Estimated by a model fitted to DFT

Q: What does surrogate HSE give for C on O's site next to Mn on Hf's site in monoclinic HfO2 [P21/c]?
A: The binding energy of the complex (energy cost of separating the pair) for C$_{\mathrm{O}}^{3+}$ + Mn$_{\mathrm{Hf}}^{2-}$ ⇌ (C$_{\mathrm{O}}$–Mn$_{\mathrm{Hf}}$)$^{+}$ is 3.25 eV.